Estimates from a network trained on simulations for possibly hypothetical materials (not simulated directly)

ML-r2SCAN with hybrid band edges predicts that germanium with a Lu0.9Ti0.1O1.55 overlayer (remark: a learned potential made the glass; this method failed a lab check) has a conduction band offset (CBO, the insulator relative to the semiconductor) of 2.68 eV.
an ML model of a dielectric-dependent hybrid+SOC predicts that PbSn0.75Zr0.25O3/PbTi0.25Zr0.75O3, pseudomorphic on LaInO3(001) (remark: this method failed a lab check) has a barrier height for holes going from the first layer to the second layer of -0.27 eV.
ML-r2SCAN+rVV10 predicts that Sn3Te2Br6 (P-1) has a predicted band gap Eg of 0.78 eV.
ML-r2SCAN+rVV10 with HSE06 band edges gives N on S's site in Cd4Te3S (Pmm2) (in the growth that favours it most) (remark: further charges may be stable) a defect formation energy at mid-gap of 2.68 eV.